Predictions of a model fitted to DFT for known or invented materials (not calculations):

## Ca5Bi3F (I4/mcm)
ML-r2SCAN+rVV10 results
minimum phonon thermal conductivity: 0.48 W m-1 K-1

## Hf2Mn3Ge2 (Pmmm)
ML-r2SCAN meta-GGA results
remark: probably metallic, and in good metals electrons carry most of the heat
minimum phonon thermal conductivity: 0.9 W m-1 K-1

## Zr2TiNbSb2 (Immm)
ML-r2SCAN meta-GGA results
remark: probably metallic, and in good metals electrons carry most of the heat
minimum phonon thermal conductivity: 0.73 W m-1 K-1

## Mg3SbPt2WAu (P21/m)
ML-r2SCAN meta-GGA results
remark: probably metallic, and in good metals electrons carry most of the heat
minimum phonon thermal conductivity: 0.64 W m-1 K-1

## Si12H8O2 (P21/c)
ML-r2SCAN+rVV10 results
minimum phonon thermal conductivity: 1.0 W m-1 K-1

## Ta2Nb2InAg5Pd2 (Cmmm)
ML-r2SCAN meta-GGA results
remark: probably metallic, and in good metals electrons carry most of the heat
minimum phonon thermal conductivity: 0.70 W m-1 K-1

## Mg5In2Ga (I4/mcm)
ML-r2SCAN meta-GGA results
remark: probably metallic, and in good metals electrons carry most of the heat
minimum phonon thermal conductivity: 0.57 W m-1 K-1

## Ba3Ni2PdSn3 (P-62m)
ML-r2SCAN meta-GGA results
remark: probably metallic, and in good metals electrons carry most of the heat
minimum phonon thermal conductivity: 0.41 W m-1 K-1

## Ti16CrCo3Se32 (P-62m)
ML-r2SCAN meta-GGA results
remark: probably metallic, and in good metals electrons carry most of the heat
minimum phonon thermal conductivity: 0.70 W m-1 K-1

## ordered Ta0.8Nb0.2Pt (P4/mmm)
ML-r2SCAN meta-GGA results
remark: probably metallic, and in good metals electrons carry most of the heat
minimum phonon thermal conductivity: 0.9 W m-1 K-1

## AcZr8AlCo3Rh6 (R-3m)
ML-r2SCAN meta-GGA results
remark: probably metallic, and in good metals electrons carry most of the heat
minimum phonon thermal conductivity: 0.76 W m-1 K-1

## CH3InO7S (P-1)
ML-r2SCAN+rVV10 results
minimum phonon thermal conductivity: 1.1 W m-1 K-1

## SrCaPdP3 (Cm)
ML-r2SCAN meta-GGA results
remark: probably metallic, and in good metals electrons carry most of the heat
minimum phonon thermal conductivity: 0.79 W m-1 K-1

## Rh2MnSi (P3m1)
ML-r2SCAN meta-GGA results
remark: probably metallic, and in good metals electrons carry most of the heat
minimum phonon thermal conductivity: 1.1 W m-1 K-1

## Ca2LaPt (Cmcm)
ML-r2SCAN meta-GGA results
remark: probably metallic, and in good metals electrons carry most of the heat
minimum phonon thermal conductivity: 0.37 W m-1 K-1

## SrMgAl2Ge2 (P-3m1)
ML-r2SCAN meta-GGA results
remark: probably metallic, and in good metals electrons carry most of the heat
minimum phonon thermal conductivity: 0.66 W m-1 K-1

## Sc2Pt3GaAl4 (P-4m2)
ML-r2SCAN meta-GGA results
remark: probably metallic, and in good metals electrons carry most of the heat
minimum phonon thermal conductivity: 0.67 W m-1 K-1

## Zr3Cu3Te8Os3 (R-3m)
ML-r2SCAN meta-GGA results
remark: probably metallic, and in good metals electrons carry most of the heat
minimum phonon thermal conductivity: 0.52 W m-1 K-1

## RhO (Fmmm)
ML-r2SCAN meta-GGA results
remark: probably metallic, and in good metals electrons carry most of the heat
minimum phonon thermal conductivity: 1.2 W m-1 K-1

## Rh2Ge3 (Fdd2)
ML-r2SCAN meta-GGA results
remark: probably metallic, and in good metals electrons carry most of the heat
minimum phonon thermal conductivity: 0.9 W m-1 K-1

## ZrV2Fe18Ge18 (P6/mmm)
ML-r2SCAN meta-GGA results
remark: probably metallic, and in good metals electrons carry most of the heat
minimum phonon thermal conductivity: 1.2 W m-1 K-1

## Mn2H6PbO6 (P21/c)
ML-r2SCAN+U+rVV10 results
minimum phonon thermal conductivity: 1.0 W m-1 K-1

## Lu6Mo2CrFe9 (P-3m1)
ML-r2SCAN meta-GGA results
remark: probably metallic, and in good metals electrons carry most of the heat
minimum phonon thermal conductivity: 0.73 W m-1 K-1

## TiNbCN (R3m)
ML-r2SCAN meta-GGA results
remark: probably metallic, and in good metals electrons carry most of the heat
minimum phonon thermal conductivity: 2.3 W m-1 K-1

## Ba5InAl5 (P-6m2)
ML-r2SCAN meta-GGA results
remark: probably metallic, and in good metals electrons carry most of the heat
minimum phonon thermal conductivity: 0.41 W m-1 K-1

## TeO3 (Pnna)
ML-r2SCAN meta-GGA results
minimum phonon thermal conductivity: 1.1 W m-1 K-1

## Tl2PtIn2 (C2/m)
ML-r2SCAN meta-GGA results
remark: probably metallic, and in good metals electrons carry most of the heat
minimum phonon thermal conductivity: 0.30 W m-1 K-1

## CuZnSn2As4 (I-4)
ML-r2SCAN+rVV10 results
remark: probably metallic, and in good metals electrons carry most of the heat
minimum phonon thermal conductivity: 0.55 W m-1 K-1

## ordered Ta0.5Nb0.5O2 (Cmmm)
ML-r2SCAN+U results
remark: probably metallic, and in good metals electrons carry most of the heat
minimum phonon thermal conductivity: 1.4 W m-1 K-1

## Sr3Fe4Sn4 (F222)
ML-r2SCAN meta-GGA results
remark: probably metallic, and in good metals electrons carry most of the heat
minimum phonon thermal conductivity: 0.55 W m-1 K-1

## Ga2Zn13 (P-1)
ML-r2SCAN meta-GGA results
remark: probably metallic, and in good metals electrons carry most of the heat
minimum phonon thermal conductivity: 0.73 W m-1 K-1

## C12H18Sc2N2PdS20 (P-1)
ML-r2SCAN+U+rVV10 results
minimum phonon thermal conductivity: 0.63 W m-1 K-1